Estimates, from a fitted model

Columns: ML-estimated transverse sound velocity v_T [km s⁻¹]; ML-estimated volume per atom [Å³]; ML-estimated highest phonon frequency [cm⁻¹]; ML-estimated thermal conductivity λ [W/(m K)]; ML-estimated melting point [K]
ZnAl$_2$SnN$_4$ = 4.4 11.88 751 19.5 2065
P6$_3$/mmc BaMnTe$_2$ = 1.8 34.0 179 1.26 1469
AlCO$_2$ = 5.3 10.07 1484 17.2 1508
Lu$_2$InSe$_4$ = 1.8 27.1 218 1.72 1659
Sn$_2$BS = 2.3 20.6 661 19.4 932
NaSc₇Se₁₁ (sodium scandium selenide) = 2.5 23.9 295 2.07 1707
Y$_3$Ni$_8$Sb$_3$Pd$_3$W$_2$ = 2.3 15.90 276 5.5 1489
RuS$_{1.88}$O$_{0.02}$ = 4.5 14.61 462 17.7 1891